Estimates, from a fitted model

For each compound: ML-estimated highest Raman-active frequency [cm⁻¹]; ML-estimated bulk modulus [GPa]; ML-estimated point of fusion [K]
Sr₃ZrGe₃I₂O₁₀ is 897 62 1600
Fe₂O₇Pb₂ is 641 180 1400
Li₂NaGa₀.₉₉Cr₀.₀₁F₆ is 630 54 1100
Pb₀.₉₉₅Cr₀.₀₀₅S is 64.2 53 1400
CuGa₂O₄ (copper(II) gallate) is 725 180 1600
K2NaInF6 [Fm-3m] is 532 40 1300
K₂HgS₂ is 337 21 920
Ta₃AsO₉ [Cc, no. 9] is 1014 130 1700
ErV₀.₉₆As₀.₀₄O₄ is 895 140 2000
Fe₂.₇₄Ti₀.₂₆O₄ is 683 180 1700
NaCoGeS4 is 435 30 1000
BGe₂H₇ is 2612 11 320
Te₃Sb₂S₃F₁₂ is 648 17 500
CdH₄Zn₂(BrO₂)₂ is 2602 33 800
Fe0.9819Cr0.1091Al1.908O4 is 799 200 2000
TiAg(PSe₃)₂ is 508 30 930